Estimates for ideal, clean interfaces

Calculations on cubic Ir(111) deposited on rhombohedral MgAl₂Se₄(0001) with surrogate r²SCAN+rVV10 (remark: this method failed a lab check: work of separation) yield a W_sep of 0.95 J m-2. With surrogate r²SCAN+rVV10, we obtain for orthorhombic V₆Si₅(010) deposited on cubic Cu₃Au(100) a W_sep of 3.56 J m-2.